Machine-learning estimates, not calculations

Task: estimate the ML-HSE06 result for a complex of a zirconium atom occupying a lanthanum site and a nickel interstitial in hexagonal La2O3 (remark: shallow levels aren't counted).
Answer: thermodynamic +1/-1 level above the valence band 4.69 eV

Q: What does ML-estimated HSE06 give for the Ge_Si substitutional defect directly beside the Pt-on-Si substitution in c-Si (remark: shallow levels aren't counted)?
A: The ε(+1/0) above the valence band maximum is 0.34 eV.

Q: What does ML-predicted HSE06 give for the Y_B substitutional defect directly beside substitutional Li on the B site in c-BAs (remark: shallow levels aren't counted)?
A: The 0/-1 thermodynamic level (from VBM) is 0.69 eV.

Q: What does surrogate HSE06 give for the C_Ge-F_Ge pair in germanium (remark: shallow levels aren't counted)?
A: The E(-1/-2) − E_VBM is 0.72 eV.

Task: estimate the estimated HSE06 result for a nearest-neighbor pair of Ta replacing a Hf atom and Si in place of one O atom in polar orthorhombic HfO2 (remark: shallow levels aren't counted).
Answer: thermodynamic charge transition level (+7/+5) from the valence band 1.95 eV

Q: What does ML-predicted HSE06 give for an extra, interstitial lithium atom beside titanium substituting for aluminum in α-Al2O3 (R-3c) (remark: shallow levels aren't counted)?
A: The position of the +2/+1 level above the VBM is 3.57 eV.

Task: estimate the ML-HSE06 result for the Cr_i defect directly beside one O atom in place of a host N atom in wurtzite AlN (P63mc) (remark: shallow levels aren't counted).
Answer: ε(+2/+1) referenced to the valence band edge 2.84 eV

Q: What does estimated HSE06 give for Zr on La's site next to interstitial La in rhombohedral perovskite LaAlO3?
A: The binding energy (positive if they attract) (Zr_La(0) + La_i(+1) → Zr_La–La_i(+1)) is 1.28 eV.

Task: estimate the ML-predicted HSE06 result for substitutional Mg on the Zn site next to one Sn atom in place of a host Zn atom in sphalerite ZnTe.
Answer: association energy for Mg_Zn(0) + Sn_Zn(0) → Mg_Zn–Sn_Zn(0) 0.13 eV

Q: What does surrogate HSE06 give for Sc substituting for C and an interstitial N atom on neighbouring sites in diamond?
A: The binding energy (positive if they attract) (Fermi level at the conduction band's bottom) is 0.24 eV.

Q: What does ML-HSE06 give for Mo on Zr's site next to interstitial O in monoclinic ZrO2?
A: The binding energy of the complex formed via Mo_Zr(0) + O_i(-2) → Mo_Zr–O_i(-2) is 0.03 eV.

Q: What does ML-predicted HSE06 give for a Co_i interstitial next to a Co atom at an interstitial site in SiGe, ordered as zinc blende (the real alloy is random)?
A: The Fermi-level-dependent binding energy at mid-gap is -0.13 eV.

Task: estimate the ML-estimated HSE06 result for manganese substituting for zinc paired with a Sn_Zn substitution in wurtzite ZnO (P63mc).
Answer: binding energy (positive if they attract) (between neutral defects) 0.29 eV

Task: estimate the estimated r2SCAN result for Nb_N with a neighbouring V_N in TiN (rock-salt).
Answer: migration barrier 3.86 eV

Q: What does estimated HSE06 give for Mg in place of one Ti atom paired with Zn replacing a Ti atom in anatase TiO2 (I41/amd)?
A: The binding energy (positive if they attract) (between neutral defects) is 0.82 eV.

Q: What does ML-HSE06 give for a nearest-neighbor pair of Ta substituting for In and Ca substituting for In in bixbyite In2O3 (Ia-3) (remark: shallow levels aren't counted)?
A: The ε(+2/+1) − E_V is 0.04 eV.